crystal; symmetry; theory; largest longitudinal g [mV m/N]
tetragonal Al3Ag3Ge9S22; I-4; ML-r2SCAN+rVV10 and r2SCAN; 44